According to ML-RPBE, the (001) surface plane of KEuVO₄ in Cmcm has an adsorption energy of OH calculated with the RPBE functional of -0.2 eV.

According to ML-RPBE, the (0001) surface of Pr6IrO12 in R-3 has a RPBE ΔE_ads(*H) of -1.2 eV.

According to ML-RPBE, the (010) surface of VB2 in Fmmm has a RPBE ΔE_ads(*H) of -0.5 eV.

At the ML model of the study of adsorption in HSE06 (starting from r²SCAN+rVV10's structures) level, the (001) surface plane of HfZn₃Ga₃ in P4/mmm shows an adsorption energy E_ads of H at the HSE06 level of 0.0 eV.

At the ML-r²SCAN level, the (100) surface plane of AlPdS in P2₁3 shows an energy of carbon adsorption with the regularized-restored SCAN (r²SCAN) functional of 3.9 eV.

According to an ML model of the study of adsorption in HSE06 (starting from r²SCAN's structures), the (010) surface plane of Nb₄P₃N in Imm2 has an adsorption energy E_ads of O at the HSE06 level of -1.2 eV.

At the ML-RPBE level, the (011̄) surface plane of Mn₁₁Ga₅Ge₂BiSb₈ in P1 shows an adsorption energy of COOH calculated with the RPBE functional of -0.5 eV.

At the ML-RPBE level, the (011̄2) surface plane of scandium aluminate (ScAlO₃) in R3̄ shows a RPBE ΔE_ads(*N) of 2.3 eV.

According to ML-RPBE, the (101) surface plane of Ca₆P₂N in P2₁/c has an adsorption energy of CH₃ calculated with the RPBE functional of 0.0 eV.

According to ML-r²SCAN, the (131) surface plane of Ta₅B₆ in Cmmm has an energy of fluorine adsorption with the regularized-restored SCAN (r²SCAN) functional of -1.7 eV.

According to ML-r²SCAN, the (011̄2) surface plane of Sc₃TiW₄C₈ in R3̄m has an energy of oxygen adsorption with the regularized-restored SCAN (r²SCAN) functional of -0.5 eV.

According to an ML model of the study of adsorption in HSE06+D4 (starting from r²SCAN's structures), the (111̄) surface plane of LaGaSe₂ in Pm has an energy change on sulfur adsorption using the HSE06 hybrid functional with Grimme's D4 dispersion of -0.7 eV.

At the ML-r²SCAN level, the (010) surface of TlNb2O4 in Pnnm shows an energy of fluorine adsorption with the regularized-restored SCAN (r²SCAN) functional of -0.2 eV.

According to ML-r²SCAN, the (0001) surface plane of La₂Ga₆Al in P3̄m1 has an E_ads of HCOO (r2SCAN) of -2.7 eV.

At the ML model of the study of adsorption in HSE06 (starting from r²SCAN's structures) level, the (213) surface plane of Ta₂Fe in I4/mcm shows an E_ads of OH (HSE06) of -2.1 eV.

At the ML model of the study of adsorption in HSE06 (starting from r²SCAN's structures) level, the (111) surface of Ni3Al in Pm-3m shows an adsorption energy E_ads of N at the HSE06 level of -0.1 eV.

According to an ML model of the study of adsorption in HSE06+D4 (starting from r²SCAN's structures), the (0001) surface plane of Zn₃Al₂S₆ in R3 has an adsorption energy E_ads of CO calculated using HSE06 with the D4 dispersion correction of -0.6 eV.

At the ML model of the study of adsorption in HSE06+D4 (starting from r²SCAN's structures) level, the (021) surface plane of K₈ZnCo₂O₈ in P2₁2₁2 shows an adsorption energy E_ads of OH calculated using HSE06 with the D4 dispersion correction of 0.0 eV.

At the ML-r²SCAN level, the (100) surface plane of Sc₆SiN₄ in Fd3̄m shows an energy of hydrogen adsorption with the regularized-restored SCAN (r²SCAN) functional of -1.1 eV.

According to ML-r²SCAN, the (0001) surface of TaRe2Co9 in R3m has an E_ads of OOH (r2SCAN) of 2.5 eV.

According to ML-r²SCAN, the (10-12) surface of CaSnTe2 in P-3m1 has an energy of fluorine adsorption with the regularized-restored SCAN (r²SCAN) functional of -0.4 eV.

At the ML model of the study of adsorption in HSE06 (starting from r²SCAN's structures) level, the (0001) surface plane of Rb₃La₂AuS₄ in R3̄m shows an E_ads of CO (HSE06) of -0.2 eV.

According to ML-r²SCAN, the (201) surface plane of Pa₂Pd₂In in P4/mbm has an E_ads of CO (r2SCAN) of -2.1 eV.

According to ML-RPBE, the (001) surface of Li5FeCu3Au3 in Immm has a RPBE ΔE_ads(*H) of -0.1 eV.

According to ML-RPBE, the (011) surface plane of Ru₃Rh₁₃ in Amm2 has a RPBE ΔE_ads(*N) of -0.5 eV.

According to an ML model of the study of adsorption in HSE06 (starting from r²SCAN's structures), the (001) surface plane of InCu₃SnO₇ in P4̄m2 has an E_ads of OH (HSE06) of 1.6 eV.

At the ML model of the study of adsorption in HSE06 (starting from r²SCAN+rVV10's structures) level, the (100) surface plane of Ca₃AlN₃ in P2₁/c shows an adsorption energy E_ads of O at the HSE06 level of 0.2 eV.

At the ML-r²SCAN level, the (001) surface of V5Ru6As in Immm shows an energy of hydrogen adsorption with the regularized-restored SCAN (r²SCAN) functional of -0.8 eV.

At the ML model of the study of adsorption in HSE06+D4 (starting from r²SCAN's structures) level, the (10-12) surface of Rb2Ge4O7 in P-3m1 shows an adsorption energy E_ads of OH calculated using HSE06 with the D4 dispersion correction of 0.3 eV.

According to ML-BEEF-vdW, on RPBE's structures, the (0001) surface plane of Mg₄NiRh₂ in R3̄m has an E_ads of CH₃ (BEEF-vdW) of 0.6 eV.

According to ML-RPBE, the (331) surface of TaAg3Po2Se2 in P-43m has a RPBE ΔE_ads(*Cl) of -0.5 eV.

At the ML-RPBE level, the (001) surface plane of Ti₉Au₂Hg₂BiP₂ in P4mm shows an adsorption energy of OOH calculated with the RPBE functional of 3.9 eV.